orthorhombic AgCu2GaSe4 (Pmn2_1) | ML-r2SCAN meta-GGA | ωp 2.72 eV
tetragonal Sn (I4_1/amd), dilute Mn impurity | ML-r2SCAN meta-GGA | heat of solution ΔH_sol from the pure element 0.54 eV
InGaN (6.25% In)/In0.0625Al0.1875Ga0.75N heterojunction (substrate: GaN(0001)) | ML-HSE06 + SOC (remark: this method failed a lab check) | valence band discontinuity ΔEv (positive if higher in In0.0625Ga0.9375N) 0.13 eV
GST(0001) grown on CsS(101), fit 2 | ML-r2SCAN+rVV10 with HSE06 band edges | valence band discontinuity ΔEv (positive if higher in Ge2Sb2Te5) 0.15 eV
orthorhombic MgAl2O4 (Pnma), Cl substituting for O | ML-HSE06 hybrid DFT (remark: further charges may be stable) | (+/0) CTL above the VBM 6.84 eV
amorphous Si0.65Hf0.19La0.16O0.491N0.953 | ML-r2SCAN with HSE06's shift (remark: a learned potential made the glass; this method failed a lab check) | estimated optical band gap (Tauc) 3.94 eV
orthorhombic Ti3GeO8 (C222) | ML-HSE06 hybrid DFT | electronic contribution to the dielectric constant 4.79
tetragonal NbIr5Au4 (P4/mmm) | ML-r2SCAN meta-GGA | bulk modulus B0 241 GPa
Mg2SnGe2S7 (Pnma) | ML-r2SCANh | estimated E_gap 2.73 eV
monoclinic Na5Ni2(IrO3)2(AsO4)2 (Pm) | ML-HSE06 hybrid DFT | estimated E_gap 1.22 eV
tetragonal Pr3LuC2O10 (P4_2/m), (1 0 0)-oriented surface | ML-r2SCAN+rVV10 (remark: 4f levels left out) | valence band maximum below the vacuum level 5.88 eV
orthorhombic MgGaON (Pca2_1), Ga on the Mg site | ML-r2SCAN with HSE06 band edges (remark: further charges may be stable) | (+/0) CTL above the VBM 3.55 eV
Li2GeO3 (Cmce) | ML-r2SCAN meta-GGA | bulk modulus B0 81 GPa
tetragonal MoNi5Zn4 (P4/mmm) | ML-r2SCAN meta-GGA | shear modulus μ 77 GPa
amorphous SiO2/HfO2 with a mixed-oxide dipole layer (75% Ti, 25% Ba) | ML-r2SCAN meta-GGA (remark: a learned potential made the glass; this method failed a lab check; the HfO2 is largely crystalline) | threshold voltage shift -0.495 V
tetragonal HgZnS2 (P-4m2) | ML-HSE06 hybrid DFT | electronic contribution to the dielectric constant 6.34